Estimates from a network trained on simulations for materials that may not exist:

CaCu$_{4}$In(100) surface [F$\bar{4}$3m, #216]
functional: ML-r2SCAN
specific surface energy: 1.18 J m⁻²

HfTi3Sn2C2 [P3m1]
functional: ML-HSE06
predicted VBM–CBM gap: 0.00 eV

SiC$_{3}$ [Imma, #74], interstitial hydrogen atom (H$_{i}$)
functional: an ML model of the study of a defect (r²SCAN, against HSE06's band edges)
remark: further charges may be stable
defect formation enthalpy at mid-gap E$_{F}$ under the growth conditions most favourable to the defect: 1.16 eV

LiAcOS [P4/nmm]
functional: ML-r2SCAN
electron band mass: 0.55 m0